Task: estimate the ML-HSE06 + spin-orbit coupling result for the In0.125Ga0.875As0.125Sb0.875/In0.6875Al0.3125P heterojunction (substrate: InP(001)) (remark: this method failed a lab check).
Answer: electron barrier from the first layer into the second 0.04 eV

Q: What does ML-HSE06 + spin-orbit coupling give for the In0.125Al0.0625Ga0.8125As/ZnS0.625Te0.375 heterojunction (substrate: GaAs(001)) (remark: this method failed a lab check)?
A: The electron barrier from the first layer into the second is 0.36 eV.

Task: estimate the ML-HSE06 + spin-orbit coupling result for the ZnS0.5625Te0.4375/Al0.0625Ga0.9375As0.6875P0.125Sb0.1875 heterojunction (substrate: Si0.625Ge0.375(110)) (remark: this method failed a lab check).
Answer: electron barrier from the first layer into the second -0.22 eV

Q: What does ML-HSE06 + spin-orbit coupling give for the In0.1875Al0.625Ga0.1875As/In0.375Ga0.625P heterojunction (substrate: GaAs(001)) (remark: this method failed a lab check)?
A: The electron barrier from the first layer into the second is -0.06 eV.

Task: estimate the ML-HSE06 + spin-orbit coupling result for GaAs0.625P0.375/Si0.09375Ge0.90625 on AlAs(001) (remark: this method failed a lab check).
Answer: electron barrier from the first layer into the second -0.19 eV

Q: What does ML-HSE06 + spin-orbit coupling give for In0.5Al0.0625Ga0.4375As/Al0.125Ga0.875Sb on InP(001) (remark: this method failed a lab check)?
A: The electron barrier from the first layer into the second is 0.81 eV.

Task: estimate the ML-HSE06 + spin-orbit coupling result for the Zn0.25Cd0.5Mg0.25Se/In0.8125Ga0.1875As0.9375P0.0625 heterojunction (substrate: InAs(001)) (remark: this method failed a lab check).
Answer: electron barrier from the first layer into the second -0.60 eV

Q: What does ML-HSE06 + spin-orbit coupling give for the In0.3125Ga0.6875As0.6875P0.3125/Zn0.5625Cd0.4375S heterojunction (substrate: In0.4375Ga0.5625As(001)) (remark: this method failed a lab check)?
A: The electron barrier from the first layer into the second is 0.15 eV.

Task: estimate the ML-HSE06 + spin-orbit coupling result for the GaSb/GaAs0.375Sb0.625 heterojunction (substrate: GaSb(001)) (remark: this method failed a lab check).
Answer: electron barrier from the first layer into the second -0.38 eV

Q: What does ML-HSE06 + spin-orbit coupling give for the AlAs0.5Sb0.5/In0.25Al0.5625Ga0.1875As0.625Sb0.375 heterojunction (substrate: InP(110)) (remark: this method failed a lab check)?
A: The electron barrier from the first layer into the second is -0.05 eV.

Q: What does ML-HSE06 + spin-orbit coupling give for the ZnS0.75Te0.25/MgSe0.875Te0.125 heterojunction (substrate: GaAs(001)) (remark: this method failed a lab check)?
A: The electron barrier from the first layer into the second is 0.27 eV.

Task: estimate the ML-HSE06 + spin-orbit coupling result for the InP/Hg0.3125Zn0.6875Se heterojunction (substrate: InP(001)) (remark: this method failed a lab check).
Answer: electron barrier from the first layer into the second -0.28 eV

Q: What does ML-HSE06 + spin-orbit coupling give for GaSb/Hg0.4375Zn0.25Mg0.3125Se on GaSb(001) (remark: this method failed a lab check)?
A: The electron barrier from the first layer into the second is -0.67 eV.

Task: estimate the ML-HSE06 + spin-orbit coupling result for Al0.6875Ga0.3125As0.375Sb0.625/In0.5625Al0.4375As0.75Sb0.25 on GaSb(110) (remark: this method failed a lab check).
Answer: electron barrier from the first layer into the second -0.63 eV

Q: What does ML-HSE06 + spin-orbit coupling give for the Al0.0625Ga0.9375As0.4375Sb0.5625/In0.3125Ga0.6875As heterojunction (substrate: InAs(110)) (remark: this method failed a lab check)?
A: The electron barrier from the first layer into the second is -0.53 eV.

Q: What does ML-HSE06 + spin-orbit coupling give for the GaN/In0.0625Al0.9375N heterojunction (substrate: Al0.625Ga0.375N(0001)) (remark: this method failed a lab check)?
A: The electron barrier from the first layer into the second is 0.99 eV.